Predictions of a model fitted to DFT (not simulated directly):

We ran ML-r²SCAN+rVV10 with HSE06 band edges on the hexagonal NbB2(10-11)/monoclinic CuNbO3(110) contact (remark: this method failed a lab check) and found that its Schottky barrier height for holes is 1.74 eV.
We ran ML-r²SCAN+rVV10 with HSE06 band edges on the TaN(10-10) [P-62m]/orthorhombic BaTiO3(010) contact (remark: this method failed a lab check) and found that its Schottky barrier height for holes is 3.40 eV.
When the cubic LuRh2(110)/TiO2(101) [P4_2/mnm] contact is calculated with ML-r²SCAN+rVV10 with HSE06 band edges (remark: this method failed a lab check), the Schottky barrier height for holes is 2.88 eV.
We ran ML-r²SCAN+rVV10 with HSE06 band edges on the fcc Pt(100)/L-Mg2NF(001) contact (remark: this method failed a lab check) and found that its Schottky barrier height for holes is 1.68 eV.
When the antiperovskite Ti3AlN(100)/cubic SnF3(100) contact is calculated with ML-r²SCAN+rVV10 with HSE06 band edges (remark: this method failed a lab check), the Schottky barrier height for holes is 3.05 eV.
When Fm-3m Pt(100) on P-3m1 Nd2Se2S(01-11) is calculated with ML-r²SCAN+rVV10 with HSE06 band edges (remark: this method failed a lab check; 4f levels left out), the Schottky barrier height for holes is 1.15 eV.
We ran ML-r²SCAN+rVV10 with HSE06 band edges on the tetragonal CrO2(100)/tetragonal MnO2(100) contact (remark: this method failed a lab check) and found that its Schottky barrier height for holes is 1.38 eV.
When the cubic YPt3(111)/rhombohedral BiI3(01-12) contact is calculated with ML-r²SCAN+rVV10 with HSE06 band edges (remark: this method failed a lab check), the Schottky barrier height for holes is 1.65 eV.
When the hexagonal Cd(0001)/tetragonal KInTe2(100) contact is calculated with ML-r²SCAN+rVV10 with HSE06 band edges (remark: this method failed a lab check), the Schottky barrier height for holes is 1.68 eV.
When the tetragonal NbPd3(101)/tetragonal AgTcO4(001) contact is calculated with ML-r²SCAN+rVV10 with HSE06 band edges (remark: this method failed a lab check), the Schottky barrier height for holes is 2.37 eV.
When Fm-3m Pt(111) on R-3 ScCl3(0001) is calculated with ML-r²SCAN+rVV10 with HSE06 band edges (remark: this method failed a lab check), the Schottky barrier height for holes is 3.69 eV.
We ran ML-r²SCAN+rVV10 with HSE06 band edges on the cubic ZrMo2(100)/orthorhombic KO(010) contact (remark: this method failed a lab check) and found that its Schottky barrier height for holes is 2.58 eV.
We ran ML-r²SCAN+rVV10 with HSE06 band edges on P63/mmc Zn(0001) on R-3m Ba2NF(10-14) (remark: this method failed a lab check) and found that its Schottky barrier height for holes is 1.26 eV.
We ran ML-r²SCAN+rVV10 with HSE06 band edges on P63/mmc Ti(0001) on Cc Cu2SiS3(010) (remark: this method failed a lab check) and found that its Schottky barrier height for holes is 1.40 eV.
We ran ML-r²SCAN+rVV10 with HSE06 band edges on the hexagonal WB2(0001)/cubic GaSb(110) contact (remark: this method failed a lab check) and found that its Schottky barrier height for holes is 0.32 eV.
When Fm-3m Co2MnGa(100) on Cmcm Sr2Ta2O7(010), fit 2 is calculated with ML-r²SCAN+rVV10 with HSE06 band edges (remark: this method failed a lab check), the Schottky barrier height for holes is 4.28 eV.